Estimates from a network trained on simulations for real and hypothetical materials (not first-principles results)

RaAg3Pd4Br9Cl6 (P2/c) by ML-r2SCAN+rVV10 → K_0 27.0 GPa
Y2H4Te (R-3m) by ML-r²SCAN → ΔE_f -0.99 eV/atom